Estimates, from a fitted model

# ML-estimated fundamental band gap [eV]; ML-estimated bulk modulus K [GPa]; ML-estimated formation enthalpy [eV per atom]; ML-estimated heat conductivity [W/mK]; ML-estimated average volume per atom [Å³]
BiRhSe0.94Te0.06 (P213): 0.33 115 -0.47 3.10 20.9
KBaAsS4: 2.93 21.5 -1.21 1.14 28.0
CsPr1.4Nd0.6Ag3Te5: 1.15 33.9 -1.04 0.407 31.9
MnV3O8: 1.39 86 -2.36 2.70 12.49
Tl2GeSe2.3Te0.7: 1.00 21.3 -0.36 0.280 29.4
Se2CoGe: 0.76 45.1 -0.35 4.20 20.1
TbV2BO8: 3.24 120 -2.85 5.3 12.33
InSi0.06Sn0.94AsSe: 0.57 36.6 -0.35 1.82 27.4
Eu2ScBiO6: 2.52 134 -3.06 2.55 13.88
Ag6Hg3As4Te12: 0.55 33.8 -0.08 0.413 28.8
LiIn0.97Ga0.03S2: 3.50 41.2 -1.10 5.4 22.4
K0.8Rb0.2I: 5.74 11.9 -1.70 1.51 45.7
FeSc3O6: 2.84 189 -3.34 7.8 11.40
Cs2MoI6: 1.03 11.8 -0.98 0.56 41.7
B0.95Ga0.05As: 1.82 137 -0.14 341 14.10
W0.92Nb0.08O3: 2.78 90 -2.21 5.3 14.09
Sr2LaSbO6: 4.04 127 -2.96 2.07 14.91
AgGaSnS4: 2.35 36.4 -0.60 0.90 23.5
Li0.6Rb0.4Cl (Fm-3m): 8.51 22.0 -2.19 1.40 24.7
BiPSe2O8: 3.85 44.3 -1.45 1.36 13.90
VZn2GdO6: 3.01 113 -2.57 2.14 12.34
I2O7: 3.11 28.2 -0.14 5.6 14.39
V0.7Sb0.3S: 0.32 78 -0.91 2.10 17.59
Nd2B2SiO8: 6.56 156 -3.38 2.97 11.05